Surrogate-model predictions

cubic ZnS, Cu–Ca defect pair (Cu_i–Ca_Zn) by ML-estimated HSE → pair binding energy (positive if bound) for Fermi level at the valence band maximum 0.2 eV
4H-SiC (space group P63mc), B on Si's site next to F on C's site by surrogate HSE (remark: shallow levels aren't counted) → trap level Et − Ev (2+/+) 1.81 eV